Surrogate-model predictions

Within ML-r²SCAN+rVV10, the YNi2(100)/Ta2Si(101) interface is found to have a separation work of 3.85 J m⁻².
the MoC(10-10)/orthorhombic BaTiO3(100) interface was studied in ML-r²SCAN+rVV10 (remark: this method failed a lab check: work of separation), where its separation work equals 1.41 J m⁻².
the Mo3Si(111)/Rh2P(111) interface was studied in ML-r²SCAN+rVV10, where its separation work equals 4.25 J m⁻².
the PdSb2(110)/ScVO4(101) interface was studied in ML-r²SCAN+rVV10 (remark: this method failed a lab check: work of separation), where its separation work equals 0.73 J m⁻².
Within ML-r²SCAN+rVV10, the SiC(110) (F-43m)/BaSiO3(001) interface is found to have a separation work of 1.31 J m⁻².
the δ-NbN(100)/Ag2BaGeS4(001) interface was studied in ML-r²SCAN+rVV10 (remark: this method failed a lab check: work of separation), where its separation work equals 0.98 J m⁻².
Within ML-r²SCAN+rVV10, the TiH2(101)/KNdTe2(10-14) interface (remark: this method failed a lab check: work of separation) is found to have a separation work of 0.65 J m⁻².
P-421c Pd4S(001) on P4/mmm TiAl(110) was studied in ML-r²SCAN+rVV10, where its separation work equals 4.33 J m⁻².
Within ML-r²SCAN+rVV10, the Pd3S(001)/RbI(100) interface (remark: this method failed a lab check: work of separation) is found to have a separation work of 0.75 J m⁻².
Within ML-r²SCAN+rVV10, the LuMg(110)/Nd(0001) interface is found to have a separation work of 1.89 J m⁻².
the Pd4S(110)/monoclinic MoO2(100) interface was studied in ML-r²SCAN+rVV10, where its separation work equals 1.73 J m⁻².
Within ML-r²SCAN+rVV10, the PdSe2(001)/CuCrO2(1-102) interface is found to have a separation work of 0.69 J m⁻².
Within ML-r²SCAN+rVV10, the Ta2C(01-11)/AuZn(100) interface is found to have a separation work of 3.1 J m⁻².
the KO(110)/SrSe(100) interface was studied in ML-r²SCAN+rVV10, where its separation work equals 0.39 J m⁻².
the V5Si3(110)/Nb3Sn(110) interface was studied in ML-r²SCAN+rVV10, where its separation work equals 4.96 J m⁻².
P63/mcm Zr5Ge3(0001) on P63/mmc Pt2Si3(0001) was studied in ML-r²SCAN+rVV10, where its separation work equals 3.19 J m⁻².